- Sc6CPd2 (space group P-62m): ML-DFT-r2SCAN E_f -0.56 eV/atom
- Cu2SbSe2(01-18) surface (space group R-3m): ML-DFT-r2SCAN WF 4.86 eV
- Ni2Be3Si (space group P31m), Si and Ni on each other's sites, charge: 0: ML-DFT-r2SCAN swap energy ΔE_swap for two nearby atoms 1.41 eV
- Zn5Cu4Mo5 (space group Pm): ML-DFT-r2SCAN plasma energy 3.63 eV
- Cd2ZnAs2 (space group I41/acd): ML-DFT-HSE06 predicted bandgap energy 0.47 eV
- AlRe4Mo3(3 1 0) surface (space group Im-3m): ML-DFT-PBEsol surface energy γ 3.31 J m-2
- Al2ScAcO6 (space group Imm2): ML-DFT-r2SCAN (remark: without LO-TO splitting) maximum zone-center phonon frequency (no LO-TO splitting) 760 cm-1
- CdSi4Ag2GeTe3Se9 (space group P1): ML-G0W0 with spin-orbit coupling predicted bandgap energy 2.29 eV
- Ru2NaK3O8(11-20) surface (space group P-3m1): ML-DFT-r2SCAN IP 4.82 eV
- a-SiO2/a-HfO2 (oxide layer: 75% Be + 25% Pm): ML-DFT-r2SCAN (remark: a learned potential made the glass; this method failed a lab check; the HfO2 is largely crystalline) gate threshold voltage shift -0.128 V
- Pd4Se(001) (P-421c)/LaSn3(111) (Pm-3m): ML-r²SCAN+rVV10 (remark: this method failed a lab check) ideal work of separation 3.06 J m-2
- Ga2CuAsSe2 (space group I-4m2), copper-site holmium: ML-r²SCAN with HSE06 band edges (remark: further charges may be stable; 4f levels left out) (0/+) level relative to the valence band maximum 0.86 eV
- Sn2RbCsAs2 (space group P3m1): ML-r²SCAN+rVV10 conduction-band effective mass 0.213 m0
- HfO2-WO3 glass (molar ratio 80:20): ML-r²SCAN with HSE06's shift (remark: a learned potential made the glass; this method failed a lab check) predicted Tauc gap 4.17 eV
- β-(Al0.125Ga0.875)2O3/β-Ga2O3 interface, strained to β-Al0.75Ga1.25O3 (001): an ML model of a dielectric-dependent hybrid with spin–orbit coupling (remark: this method failed a lab check) ΔEv (β-Al0.25Ga1.75O3 relative to β-Ga2O3) -0.01 eV
- Pm2AsP3Br2O12 (space group C2/c): ML-DFT-r2SCAN E_f -2.53 eV/atom